Surrogate-model predictions

With ML-estimated HSE06, we obtain for the Na_Sc-Nb_Sc pair in C-type Sc2O3 (remark: shallow levels aren't counted) a +2/0 ionization level above the VBM of 0.6 eV.